Q: What does ML-r²SCAN+rVV10 give for amorphous 78Ta2O5·12Al2O3·10Y2O3 (remark: a learned potential made the glass)?
A: The Young modulus is 94 GPa.

Q: What does ML-r²SCAN+rVV10 give for a-Hf0.69Al0.31O1.123N0.481 (remark: a learned potential made the glass)?
A: The Young modulus is 165 GPa.

Q: What does ML-r²SCAN give for amorphous Zr51Pt40W6Cu3 (remark: a learned potential made the glass; the modulus is about 15% above a fully relaxed glass's)?
A: The Young modulus is 99 GPa.

Task: estimate the ML-r²SCAN result for amorphous Hf71Nb21Zr8 alloy (remark: a learned potential made the glass; the modulus is about 15% above a fully relaxed glass's).
Answer: Young modulus 83 GPa

Task: estimate the ML-r²SCAN result for amorphous Ti64Zr18Ca18 (remark: a learned potential made the glass; the modulus is about 15% above a fully relaxed glass's).
Answer: Young modulus 52.5 GPa

Q: What does ML-r²SCAN+rVV10 give for amorphous Zn63Ni19Hf18 oxide (remark: a learned potential made the glass)?
A: The Young modulus is 101 GPa.

Task: estimate the ML-r²SCAN+rVV10 result for a-WO0.498N1.668 (remark: a learned potential made the glass).
Answer: Young modulus 135 GPa

Task: estimate the ML-r²SCAN+rVV10 result for a-Hf0.93Zr0.05W0.02O1.096N0.616 (remark: a learned potential made the glass).
Answer: Young modulus 163 GPa

Task: estimate the ML-r²SCAN+rVV10 result for a-Zr0.81La0.1B0.09O1.225N0.453 (remark: a learned potential made the glass).
Answer: Young modulus 131 GPa

Task: estimate the ML-r²SCAN+rVV10 result for amorphous Ti68Hf24Al8 oxide (remark: a learned potential made the glass).
Answer: Young modulus 133 GPa

Task: estimate the ML-r²SCAN+rVV10 result for amorphous 77TiO2·19GeO2·4ZnO (remark: a learned potential made the glass).
Answer: Young modulus 107 GPa

Q: What does ML-r²SCAN+rVV10 give for amorphous 61.3In2O3·38.7HfO2 (remark: a learned potential made the glass)?
A: The Young modulus is 115 GPa.

Q: What does ML-r²SCAN+rVV10 give for amorphous 29.9Al2O3-29.9SiO2-28.6MgO-11.7ZrO2 (mol%) (remark: a learned potential made the glass)?
A: The Young modulus is 118 GPa.

Task: estimate the ML-r²SCAN+rVV10 result for amorphous 61.3Ga2O3·24.2GeO2·14.5ZnO (remark: a learned potential made the glass).
Answer: Young modulus 105 GPa

Q: What does ML-r²SCAN give for amorphous Co75Hf19W6 alloy (remark: a learned potential made the glass; the modulus is about 15% above a fully relaxed glass's)?
A: The Young modulus is 150 GPa.

Task: estimate the ML-r²SCAN+rVV10 result for amorphous Al84Ta9Ge7 oxide (remark: a learned potential made the glass).
Answer: Young modulus 152 GPa

Task: estimate the ML-r²SCAN+rVV10 result for amorphous La54Si46 oxide (remark: a learned potential made the glass).
Answer: Young modulus 77 GPa

Q: What does ML-r²SCAN give for a-Mg26Zr12Si62 (remark: a learned potential made the glass; the modulus is about 15% above a fully relaxed glass's)?
A: The Young modulus is 91 GPa.

Task: estimate the ML-r²SCAN+rVV10 result for amorphous C81B12Si7 at 3.136 g/cm³ (remark: a learned potential made the glass).
Answer: Young modulus 587 GPa

Task: estimate the ML-r²SCAN result for amorphous Zn73Co27 alloy (remark: a learned potential made the glass; the modulus is about 15% above a fully relaxed glass's).
Answer: Young modulus 89 GPa

Task: estimate the ML-r²SCAN result for amorphous Cu36Nb30Si34 alloy (remark: a learned potential made the glass; the modulus is about 15% above a fully relaxed glass's).
Answer: Young modulus 154 GPa

Task: estimate the ML-r²SCAN result for amorphous Mn56Al20Sc8B16 alloy (remark: a learned potential made the glass; the modulus is about 15% above a fully relaxed glass's).
Answer: Young modulus 117 GPa

Task: estimate the ML-r²SCAN+rVV10 result for a-Ba20Ga15Te65 (remark: a learned potential made the glass).
Answer: Young modulus 24.3 GPa

Task: estimate the ML-r²SCAN+rVV10 result for a-Ge24As23S53 (remark: a learned potential made the glass).
Answer: Young modulus 20.2 GPa